Estimates, from a fitted model

# ML-estimated band gap E_g [eV]; ML-estimated maximum zone-centre phonon frequency [cm-1]; ML-estimated formation energy [eV/atom]; ML-estimated static dielectric constant; ML-estimated coefficient of thermal conductivity [W/(m K)]
AsO2F, 4.76 1000 -1.60 7.3 5.9
CdS0.93Te0.07, 2.23 300 -0.75 9.2 5.3
sodium lithium antimonide (NaLi2Sb), 1.53 320 -0.66 13.9 3.2
CsBiS6, 1.70 460 -0.46 13.3 0.61
As0.25GaSb0.75, 0.66 250 -0.25 15.3 11
Na0.85CoAg0.15O2, 1.32 620 -1.47 11.5 6.1
HoGe0.05Ti0.95S3 [Pnma], 0.63 360 -1.92 20.2 1.1
TeAl2(P2O7)2, 5.19 1200 -2.55 6.9 3.0
cadmium indium silver sulfide (CdInAgS3), 2.03 340 -0.60 9.2 1.1
AlBi(SeO3)3, 4.16 910 -1.41 15.6 1.3
rubidium lutetium molybdenum oxide (Rb3LuMo4O15), 3.63 980 -2.34 8.3 1.6
yttrium aluminum tungsten oxide (YAl3WO9), 4.13 930 -3.17 13.7 3.1
Zn2V1.8P0.2O7 [C2/c], 2.79 1000 -2.19 9.3 2.3
KPt3I6Cl, 1.42 250 -0.50 8.1 0.76
RbEr2ClS7, 2.51 480 -1.51 10.1 1.0
potassium cobalt carbide (K2CoC2), 1.74 1700 0.04 10.1 3.2